Within ML-r²SCAN+rVV10, Ba2Ag2SnTe3Se2 (space group Imm2) is found to have a modulus of rigidity (G) of 15.4 GPa. intermetallic Ti3Mg2In (space group P3m1) was studied in ML-r2SCAN, where its modulus of rigidity (G) equals 43.3 GPa. Within ML-r2SCAN, Y6NbCo5Cu (space group C2) is found to have a modulus of rigidity (G) of 29.5 GPa. Within ML-r²SCAN+rVV10, KRbTlInAt8 (space group P-1) is found to have a modulus of rigidity (G) of 4.39 GPa.